Values estimated by a neural network.

ML-r2SCAN meta-GGA predicts that WRbS₂F₃ (Imma) has a CBM effective mass of 2.74 m₀.
ML-r2SCAN meta-GGA gives Pb₃BaO₄ (P6̄2c) a CBM effective mass of 0.49 m₀.
ML-r²SCAN+rVV10 gives Be₅CdNa₃K₉F₂₄ (R3) a CBM effective mass of 0.71 m₀.
ML-r2SCAN meta-GGA gives Hg₈Zn₂SeS₈ (C2) a CBM effective mass of 0.114 m₀.
ML-r²SCAN+U predicts that Fe₄Cr₃Tl₆F₂₁ (P1̄) has a CBM effective mass of 1.02 m₀.
ML-r2SCAN meta-GGA predicts that LaB₃O₆ (R3̄c) has a CBM effective mass of 9.9 m₀.
ML-r2SCAN meta-GGA gives AmBa₂SbS₃O₃ (R3) a CBM effective mass of 7.3 m₀.
ML-r²SCAN+rVV10 gives CuCa₂As (R3̄m) a CBM effective mass of 0.33 m₀.
ML-r²SCAN+rVV10 gives C16H21BrO (P21) a CBM effective mass of 6.5 m₀.
ML-r2SCAN meta-GGA gives Sn₃WAs₆O₂₄ (R3) a CBM effective mass of 4.9 m₀.
ML-r²SCAN+rVV10 predicts that AgLaBaS₃ (Cmcm) has a CBM effective mass of 0.84 m₀.
ML-HSE06 with spin-orbit coupling where it matters, over all directions gives V₂MnK₂O₇ (C2/c) a CBM effective mass of 9.0 m₀.
ML-r²SCAN+rVV10 gives C₄H₆N₆O₆ (P1̄) a CBM effective mass of 6.3 m₀.
ML-r²SCAN+rVV10 gives CoIr(NH₃)₆(OCN)₆ (P1̄) a CBM effective mass of 17.3 m₀.
ML-r²SCAN+rVV10 gives ThAgNaBr₆ (P4₂nm) a CBM effective mass of 11.4 m₀.
ML-r²SCAN+U predicts that Mg3Cr2SbO9 (Ama2) has a CBM effective mass of 7.1 m₀.